All values below are estimates from a machine-learned model of what the named method would give, not calculations or measurements. Some random noise has been added.

The ML-HSE binding energy (positive if they attract) (between neutral defects) for a Ni interstitial defect next to a Mo interstitial defect (Niᵢ–Moᵢ) in AlAs (aluminum arsenide) is 0.79 eV.
Our ML-HSE estimate of the complex binding energy (neutral pair from neutral constituents, energy released on pairing) for Mg on C's site next to interstitial Pt in C (Fd-3m) is 10.3 eV.
With exchange and correlation described by ML-HSE, the E_bind for neutral pair from neutral constituents (energy cost of separating the pair) for the Ti_i–B_i pair in rhombohedral lanthanum aluminium oxide is 1.8 eV.
The entry for Cl at the O position next to a Ta interstitial defect in beta-Ga2O3 records the ML-HSE binding energy of the complex (positive = bound) for neutral defects as -1.6 eV.
This section concerns the complex formed by interstitial sulfur and interstitial oxygen in CuAu-type InGaAs2 (an ordered alloy), whose binding energy (positive if they attract) (between neutral defects) in ML-HSE is about 0.4 eV.
ML-HSE | the Sn–vacancy complex (SnGe–VO) in quartz-type germanium dioxide | association energy for neutral pair from neutral constituents (energy cost of separating the pair) | 0.51 eV
